According to ML-r²SCAN+rVV10 with HSE06 band edges, indium substituting for cadmium in SnCdAg₂S₄ [Pc] (remark: further charges may be stable) has a transition level above valence band (+1/0) of 1.56 eV.
According to ML-HSE06, interstitial hydrogen in strontium nitrate (Sr(NO₃)₂) [Pa-3] (remark: further charges may be stable) has a transition level above valence band (+1/0) of 3.04 eV.
According to ML-HSE06, sulfur substituting for nitrogen in Ba₂Si₅N₈ [Pmn2₁] (remark: further charges may be stable) has a transition level above valence band (+1/0) of 3.77 eV.
According to ML-r²SCAN with HSE06 band edges, a missing hydrogen atom in CdRb₂H₄ [Pnma] (remark: further charges may be stable) has a transition level above valence band (+1/0) of 2.90 eV.
At the ML-HSE06 level, silicon substituting for boron in boron arsenate (BAsO₄) [Cc] (remark: further charges may be stable) shows a transition level above valence band (+1/0) of 4.67 eV.
According to ML-HSE06, As on Si's site in Ag2HgSiS4 [Pmn21] (remark: further charges may be stable) has a transition level above valence band (+1/0) of 1.30 eV.
At the ML-r²SCAN+rVV10 with HSE06 band edges level, Br on S's site in TeS2 [R-3m] (remark: further charges may be stable) shows a transition level above valence band (+1/0) of 0.87 eV.
At the ML-r²SCAN with HSE06 band edges level, erbium substituting for strontium in La₂Sr₂O₅ [Ima2] (remark: further charges may be stable; 4f levels left out) shows a transition level above valence band (+1/0) of 4.00 eV.
At the ML-r²SCAN with HSE06 band edges level, hafnium substituting for barium in Sc₂BaSi₃O₁₀ [P2₁/m] (remark: further charges may be stable) shows a transition level above valence band (+1/0) of 5.35 eV.
According to ML-r²SCAN with HSE06 band edges, P on Al's site in Ca3AlP3 [Pnma] (remark: further charges may be stable) has a transition level above valence band (+1/0) of 0.75 eV.
According to ML-DD-RSH-CAM, potassium substituting for barium in ScAgBaSe₃ [P2₁/m] (remark: further charges may be stable) has a transition level above valence band (+1/0) of 0.01 eV.
At the ML-HSE06 level, lanthanum substituting for strontium in Sr₇ZrB₆O₁₈ [R-3] (remark: further charges may be stable) shows a transition level above valence band (+1/0) of 4.76 eV.